These calculated values have been blurred a little, so none is exact.

With the approximate HSE06 functional, the binding energy (energy cost of separating the pair) for neutral pair from neutral constituents for a substitutional Ga dopant complexed with Li at an interstitial site in diamond cubic Si works out to 1.72 eV.
For a Zn-for-In substitution complexed with H at an interstitial site in bixbyite In2O3 (Ia-3, no. 206), the binding energy (energy cost of separating the pair) for neutral pair from neutral constituents expected from approximate HSE06 is about 2.6 eV.
The approximate HSE06 number for the binding energy (energy cost of separating the pair) for neutral pair from neutral constituents of a substitutional C dopant complexed with a substitutional N dopant in c-Si is about 0.98 eV.
Density functional theory with approximate HSE06 puts the binding energy (energy cost of separating the pair) for neutral pair from neutral constituents for a N-for-O substitution complexed with a N-for-O substitution in A-type La2O3 (remark: a level of N_O–N_O may be missing) at about 0.95 eV.
Approximate HSE06 binding energy (energy cost of separating the pair) for neutral pair from neutral constituents for a Be-for-B substitution complexed with a Si-for-B substitution in c-BN: about 6.3 eV.
